ML-r2SCAN gives WB on InAs(110) an energy per unit interface area of 1.87 J/m^2.
ML-r2SCAN gives the CuSe₂–4H-SiC (0001) interface an energy per unit interface area of 1.20 J/m^2.
ML-r2SCAN gives the Sc₃In–ZnO (0001) interface an energy per unit interface area of -6.94 J/m^2.
ML-r2SCAN predicts that the Rh₂Si–O-terminated diamond (111) interface has an energy per unit interface area of -3.16 J/m^2.
ML-r2SCAN gives the Pd–InGaP₂ (001) interface an energy per unit interface area of -2.00 J/m^2.
ML-r2SCAN gives the ScNi–InGaP₂ (001) interface an energy per unit interface area of -1.09 J/m^2.
ML-r2SCAN gives the NbB–β-Ga₂O₃ (001) interface an energy per unit interface area of 1.31 J/m^2.
ML-r2SCAN gives YNi3 on Ge(110) an energy per unit interface area of -0.34 J/m^2.
ML-r2SCAN gives YSi on In2AsP(110) an energy per unit interface area of -0.49 J/m^2.
ML-r2SCAN gives the Ti₂N–Cd₂SeTe (110) interface an energy per unit interface area of 0.80 J/m^2.
ML-r2SCAN predicts that the ZrIr₃–Ga₂AsSb (110) interface has an energy per unit interface area of 0.60 J/m^2.
ML-r2SCAN predicts that the CuS₂–Si (111) interface, with segregated O has an energy per unit interface area of -1.47 J/m^2.
ML-r2SCAN gives LaSi2 on AlP(001) an energy per unit interface area of 0.19 J/m^2.
ML-r2SCAN predicts that the YB₁₂–InP (110) interface has an energy per unit interface area of 1.63 J/m^2.
ML-r2SCAN predicts that the Ti₂N–diamond (110) interface has an energy per unit interface area of 3.66 J/m^2.
ML-r2SCAN predicts that the CoAl–GaSb (100) interface has an energy per unit interface area of 1.34 J/m^2.
ML-r2SCAN predicts that ZrCu5 on 6H-SiC(0001) has an energy per unit interface area of 1.39 J/m^2.
ML-r2SCAN gives AuGa on Si(111), with segregated C an energy per unit interface area of 0.93 J/m^2.
ML-r2SCAN gives Au3Cu on GaSb(001) an energy per unit interface area of 0.43 J/m^2.
ML-r2SCAN gives the RhO₂–ZnS (001) interface an energy per unit interface area of -0.07 J/m^2.
ML-r2SCAN gives the CaAl₂–diamond (111) interface an energy per unit interface area of 3.05 J/m^2.
ML-r2SCAN gives the RhSi–F-terminated diamond (110) interface an energy per unit interface area of -3.03 J/m^2.
ML-r2SCAN predicts that the Hf₄CuSi₄–Si (100) interface, with segregated B has an energy per unit interface area of 1.16 J/m^2.
ML-r2SCAN gives CaAl2 on Ge(001) an energy per unit interface area of 0.14 J/m^2.
ML-r2SCAN predicts that the Ti₃Pt₅–GaAs (110) interface has an energy per unit interface area of 0.92 J/m^2.
ML-r2SCAN gives LaIr5 on Ga2AsSb(110) an energy per unit interface area of -0.55 J/m^2.
ML-r2SCAN gives the TaNi₂Ga–BP (110) interface an energy per unit interface area of 1.55 J/m^2.
ML-r2SCAN predicts that the NbRh–In₂AsP (001) interface has an energy per unit interface area of 0.26 J/m^2.
ML-r2SCAN gives the PtSi–GaSb (100) interface an energy per unit interface area of 0.48 J/m^2.
ML-r2SCAN gives the Tl–AlGaN₂ (101̄0) interface an energy per unit interface area of 1.91 J/m^2.
ML-r2SCAN predicts that the CoGa–Ge (100) interface has an energy per unit interface area of 0.86 J/m^2.
ML-r2SCAN gives Hf4CuSi4 on CdSe(10-10) an energy per unit interface area of 0.25 J/m^2.